Machine-learning estimates, not calculations

1. diamond-cubic Ge, manganese replacing a germanium atom paired with a Ni_i interstitial: ML-estimated HSE06 binding energy (positive if they attract) (Fermi level at the valence band's top) 0.33 eV
2. rhombohedral LaAlO3, Lu_Al substitution next to Mg on the Al site: surrogate HSE06 complex binding energy, Lu_Al(0) + Mg_Al(-1) → Lu_Al–Mg_Al(-1) 0.05 eV
3. HfO2 (Pca21), Ti on Hf's site next to W on Hf's site: ML-predicted HSE06 (remark: shallow levels aren't counted) transition level below conduction band (0/-1) 2.31 eV
4. α-Al2O3 (R-3c), interstitial Mn atom in the first coordination shell of one H atom in an interstitial position: ML-estimated HSE06 binding energy (positive if they attract) (Fermi level at mid-gap) 0.21 eV
5. WC-type TaN, La_N + V_N complex: ML-estimated r2SCAN migration barrier 4.9 eV
6. ZnTe (F-43m), interstitial He atoms, q = +2, zinc-blende: ML-estimated r2SCAN long-range migration barrier 0.74 eV
7. 4H-SiC (P63mc), Cl_C-Cl_C complex: ML-predicted HSE06 binding energy (positive if they attract) (Cl_C(-1) + Cl_C(-1) → Cl_C–Cl_C(-2)) 0.63 eV
8. cubic diamond (C), Cu_i interstitial beside substitutional nitrogen on the carbon sublattice: ML-predicted HSE06 binding energy (positive if they attract) (N_C(0) + Cu_i(0) → N_C–Cu_i(0)) 3.09 eV
9. tungstenite (WS2) (P63/mmc), silicon at a sulfur site next to silicon replacing a sulfur atom: surrogate HSE06 (remark: shallow levels aren't counted) depth of the -1/-2 level below the CBM 0.2 eV
10. quartz-type GeO2, Sr on Ge's site next to a vacancy of O: ML-HSE06 complex binding energy, Sr_Ge(0) + v_O(+2) → Sr_Ge–v_O(+2) 2.69 eV
11. zinc-blende ZnS, Mn on the Zn sublattice as a nearest neighbour of a single Zr atom replacing Zn: ML-HSE06 binding energy of the neutral pair -0.32 eV
12. ZrO2 (P2_1/c), migration of the vanadium interstitial, monoclinic, net charge +5: ML-r²SCAN migration barrier 1.96 eV